Values estimated by a neural network for real and hypothetical materials (not simulated directly)

We ran ML-hybrid DFT (HSE06) on Mo5S16 (space group P1) and found that its electronic permittivity is 7.22.
When TbBi2O4Cl (space group P4/mmm) is calculated with ML-r2SCAN+rVV10, the shear modulus is 44.1 GPa.
We ran ML-DFT (r2SCAN) on a neutral molybdenum monovacancy in ZrMo₆S₈ (space group #1) (molybdenum chemical potential at its upper limit) and found that its formation energy is 2.53 eV.
When Ni₆Cd₂TlSn₂(0001) (space group #166) is calculated with an ML model of the study of adsorption in HSE06+D4 (starting from r2SCAN's structures), the adsorption energy of CO by HSE06+D4 is -0.76 eV.
We ran ML-hybrid DFT (HSE06) on LiW6CCl18 (space group P1) and found that its predicted band gap is 1.12 eV.
We ran ML-r2SCAN+U on a learned potential's paths on phosphorus diffusion via vacancies in MnP₃O₉ (space group #9) (ion charge: 3, path: the easiest) and found that its migration barrier is 1.98 eV.
We ran ML-r2SCAN+rVV10 on a NiSi₂(111) (Fm-3m)/Ca₄Al₆O₁₃(100) (I-43m) stack (remark: this method failed a lab check) and found that its work of separation is 0.80 J/m².
We ran ML-HSE06 with spin–orbit coupling on the Si₀.₂₅Ge₀.₇₅–Si₀.₅Ge₀.₃₇₅Sn₀.₁₂₅ heterointerface, coherently strained to (001)-oriented Si₀.₇₅Ge₀.₂₅ (remark: this method failed a lab check) and found that its electron barrier from the first layer into the second is -0.17 eV.
When the Zn₀.₂₅Cd₀.₇₅Se–Zn₀.₁₂₅Mg₀.₈₇₅Se heterointerface, coherently strained to (001)-oriented InAs is calculated with ML-HSE06 with spin–orbit coupling (remark: this method failed a lab check), the electron barrier from the first layer into the second is 1.01 eV.
When a TbHg(110) (Pm-3m)/Li₂Se(111) (Fm-3m) stack is calculated with ML-r2SCAN+rVV10 (remark: this method failed a lab check), the work of separation is 0.61 J/m².
When RbAg(NO₂)₂ (space group #43) is calculated with ML-DFT (r2SCAN), the hole mass is 3.5 m_e.
When Tl₂O(0001) (R-3m) grown on CaSe(100) (Fm-3m) is calculated with ML-r2SCAN+rVV10 with HSE06 band edges, the valence offset (film less substrate) is 0.09 eV.
When Te₂SO₇(010) (Pmn2₁) with a ZrTe₃(001) (P2₁/m) overlayer is calculated with ML-r2SCAN+rVV10 with HSE06 band edges (remark: this method failed a lab check), the electron barrier is 0.73 eV.
We ran ML-hybrid DFT (HSE06) on CaHf₄N₆ (space group #12) and found that its predicted band gap is 1.95 eV.
We ran ML-r2SCAN with hybrid band edges on Si covered by amorphous B₂Ti₂O₇ (remark: a learned potential made the glass; this method failed a lab check) and found that its electron barrier is 0.65 eV.
We ran ML-r2SCAN+rVV10 on amorphous Y92Al6La2 oxide (remark: a learned potential made the glass) and found that its density is 5.03 g/cm³.
We ran ML-r2SCAN+rVV10 on Ga₄GeBi₂Se (space group #121) and found that its bulk modulus is 50.5 GPa.
We ran ML-r2SCAN with HSE06's shift on As₂₅Ge₃₉Se₃₆ glass (remark: a learned potential made the glass; this method failed a lab check) and found that its predicted Tauc gap is 0.79 eV.
We ran ML-r2SCAN+U on Ba₆La₄Mg₂Ga₂OsTa₂W₃O₃₀ (space group #71) and found that its electronic permittivity is 5.48.
When LiAlSi (space group #79) is calculated with ML-DFT (r2SCAN), the hole mass is 0.32 m_e.
We ran ML-DFT (r2SCAN) on a dilute Mn dopant in Ru (space group #225) and found that its heat of solution from its element is -0.10 eV.
When LaNiGe2Ir (space group P6/mmm) is calculated with ML-DFT (r2SCAN), the bulk modulus is 136 GPa.
When BaSnF₆(11-20) (R-3) with a Zn(0001) (P6₃/mmc) overlayer is calculated with ML-r2SCAN+rVV10 with HSE06 band edges (remark: this method failed a lab check), the electron barrier is 0.77 eV.
When monolayer BiOBr on HfN(100) is calculated with ML-r2SCAN+rVV10, the unrelaxed work of separation is 0.97 J/m².